Formula  Functional  Remark  Valence offset (film less substrate) [eV]
trigonal CaCd2P2(0001)/hexagonal Li3P(0001) stack  ML-r2SCAN+rVV10 with HSE06 band edges  -  0.38
tetragonal TmOI(001)/tetragonal Pb2ZrTiO6(100) [perovskite (110)] stack  ML-r2SCAN+rVV10 with HSE06 band edges  4f levels left out  -0.37
cubic AlSb(110)/orthorhombic Sr2SnS4(100) stack  ML-r2SCAN+rVV10 with HSE06 band edges  -  2.08
hexagonal MoS2(0001)/tetragonal LaCuOS(001) stack  ML-r2SCAN+rVV10 with HSE06 band edges  -  -0.49